# Estimates from a network trained on simulations for real and hypothetical materials

compound	space group	theory	predicted band gap E_g [eV]
La3Li2RhSn3	P-62c	ML-hybrid DFT (HSE06)	0.00
LiYMg4GaB2N7	Pmma	ML-DD-RSH-CAM	3.77
CsRb2Mn(PO4)2	C2/m	ML-hybrid DFT (HSE06)	3.24
C7H6BNO3	P21/c	ML-hybrid DFT (HSE06)	4.00
CsRbThCl6	P-31c	ML-hybrid DFT (HSE06)	6.62
Na7MnCu7Pt8O32	Pbam	ML-hybrid DFT (HSE06)	0.76
Be(AsF6)2	P-4m2	ML-HSE06+D3	8.22
Ti4InGaS2	R3m	ML-hybrid DFT (HSE06)	0.00
Mg2Sn3O8	C2/m	an ML model of an optimally tuned hybrid with spin-orbit coupling	5.24
Sr5In6BiSb2As4	P-6m2	ML-hybrid DFT (HSE06)	0.00
Bi2Mg6Ga3SbTe6	P31m	ML-G0W0 with spin-orbit coupling	0.84
RhZrTe4	P2/m	ML-hybrid DFT (HSE06)	0.00
Hf8Mg3ZnSe8N8	R3m	ML-hybrid DFT (HSE06)	1.65
Li3Ta16Zn3O48	Imm2	ML-hybrid DFT (HSE06)	0.21
Ba3Sr21La8As21P3	P213	ML-G0W0 with spin-orbit coupling	1.57
Li3BiSe3	I-43m	ML-DD-r2SCANH with spin-orbit coupling	2.79